Estimated by a model fitted to DFT

| formula | method | remark | work of separation W_sep [J m⁻²] |
|---|---|---|---|
| FeB(001) (Pnma)/IrO2(101) (P42/mnm) interface | estimated r2SCAN+rVV10 | - | 3.33 |
| PdGa(110) (P213)/Al(111) (Fm-3m) interface | estimated r2SCAN+rVV10 | - | 2.76 |
| Pt2Si(112) (I4/mmm)/RhSi(110) (P213) interface | estimated r2SCAN+rVV10 | - | 2.76 |
| FePt(101) (P4/mmm)/W5Si3(110) (I4/mcm) interface | estimated r2SCAN+rVV10 | - | 4.07 |
| Zr(0001) on Ga2O3(0001) (corundum structure) | estimated r2SCAN+rVV10 | this method failed a lab check: a work of adhesion's change between two substrates | 2.59 |
| LuMg(110) (Pm-3m)/Sb2Te2Se(0001) (R-3m) interface | estimated r2SCAN+rVV10 | this method failed a lab check: work of separation | 1.64 |
| P-6m2 WC(10-10) on Pca21 ZrO2(110) | estimated r2SCAN+rVV10 | this method failed a lab check: work of separation | 1.51 |
| MoO2(001) (P42/mnm)/HfO2(100) (Pca21) interface | estimated r2SCAN+rVV10 | this method failed a lab check: work of separation | 3.31 |
| BaCu2O2(100) (I41/amd)/AlGa3N4(010) (Cm) [wurtzite (11-20)] interface | estimated r2SCAN+rVV10 | - | 1.83 |
| NaBr(100) (Fm-3m)/Al4CO4(010) (Cmc21) interface | estimated r2SCAN+rVV10 | - | 0.5 |
| TiIr3(111) (Pm-3m)/NbRh3(111) (Pm-3m) interface | estimated r2SCAN+rVV10 | - | 6.04 |
| Pnnm NiSb2(010) on Pmmn TaNi3(010) | estimated r2SCAN+rVV10 | - | 2.9 |
| PtSb(10-10) (P63/mmc)/LaN(100) (Fm-3m) interface | estimated r2SCAN+rVV10 | this method failed a lab check: work of separation | 0.83 |
| Fd-3m YIr2(111) on Fm-3m MgSe(100) | estimated r2SCAN+rVV10 | this method failed a lab check: work of separation | 1.83 |
| YSi2(10-10) (P6/mmm)/ZrSi2(010) (Cmcm) interface | estimated r2SCAN+rVV10 | - | 2.79 |
| P63/mmc Ti(10-11) on P-31m Ta2N(0001) | estimated r2SCAN+rVV10 | - | 6.16 |
| Zn2V2O7(021) (C2/m)/Mg2Si(110) (Fm-3m) interface | estimated r2SCAN+rVV10 | - | 1.62 |
| PtP2(110) (Pa-3)/BaTiO3(110) (P4mm) interface | estimated r2SCAN+rVV10 | - | 1.37 |
| P4/mmm SrNb4O6(001) on F-43m ScPdSb(100) | estimated r2SCAN+rVV10 | this method failed a lab check: work of separation | 1.16 |
| SrMg(100) (Pm-3m)/NbRu(110) (P4/mmm) interface | estimated r2SCAN+rVV10 | - | 2.66 |
| HoRh(111) (Pm-3m)/Ni3S2(10-11) (R32) interface | estimated r2SCAN+rVV10 | - | 2.53 |
| Ac(111) (Fm-3m)/As(0001) (R-3m) interface | estimated r2SCAN+rVV10 | - | 1.62 |
| SiC2N4(111) (Pn-3m)/BaCl2(001) (Pnma) interface | estimated r2SCAN+rVV10 | - | 0.81 |
| BeO(10-10) (P63mc)/BaB2Se6(001) (Cmce) interface | estimated r2SCAN+rVV10 | - | 0.3 |